Output of a DFT surrogate for possibly hypothetical materials.

We ran ML-r2SCAN+rVV10 on Cs1 S2 Sm1 [P6_3/mmc] and found that its bulk modulus is 45.9 GPa.

When Au2 Cd1 S4 Ti1 [I-42m] (T = 300 K) is calculated with ML-r²SCAN, the isotopically pure lattice thermal conductivity is 0.51 W/(m K).

When Ge2 S1 Te1 [R-3m] is calculated with ML-G0W0 with spin-orbit coupling, the estimated band gap is 0.37 eV.

We ran ML-r²SCAN on Ca5 Sc3 Th5 Ti3 [C2] and found that its estimated band gap is 0.00 eV.

We ran ML-r2SCAN+rVV10 with HSE06 band edges on a S-for-P substitution in P5 Y1 [P2_1/m] (at the allowed chemical potentials that minimize its formation energy) (remark: further charges may be stable) and found that its formation energy with Fermi level in mid gap is 1.10 eV.

We ran ML-r2SCAN+rVV10 on non-crystalline Zn0.55Si0.45Ox (remark: a learned potential made the glass) and found that its density is 3.78 g/cm³.

We ran ML-r2SCAN+rVV10 on CsRbGeSe2S [C2/m] and found that its formation energy is -1.08 eV/atom.

When an Al0.25Ga0.75As0.625P0.375/Al0.6875Ga0.3125As0.75Sb0.25 heterostructure grown on Ge(110) is calculated with ML-HSE06 with spin–orbit coupling (remark: this method failed a lab check), the electron barrier from the first layer into the second is -0.21 eV.

When Li1 Na2 Nb2 O6 Ta1 [P3m1] is calculated with ML-GW (G₀W₀@r2SCAN), the estimated band gap is 2.12 eV.

We ran ML-r²SCAN on the Cd1 Hg1 Te2(120) surface [Pbam] and found that its ionization energy is 5.35 eV.

We ran ML-r2SCAN+rVV10 on Ce1 Fr2 S6 Sc2 [Cm] and found that its formation energy is -2.02 eV/atom.

We ran ML-r²SCAN on the Ag1 P1 Se4 Zn1(201) surface [Pa-3] (from the bulk band edges) and found that its ionization energy is 5.82 eV.

We ran ML-r2SCAN with hybrid band edges on a GaAs channel with an InPrO3 dielectric (remark: a learned potential made the glass; this method failed a lab check; 4f levels left out) and found that its electron barrier is 0.11 eV.

When CrRh2Zn2 [I4/mmm] is calculated with ML-r²SCAN, the plasma frequency is 3.08 eV.

We ran ML-r²SCAN on Al1 Hf1 Ti2 [Cmcm] and found that its plasma frequency is 2.18 eV.

When Al4 Ir3 Tc1 [Pmmm] is calculated with ML-r²SCAN, the shear modulus is 138 GPa.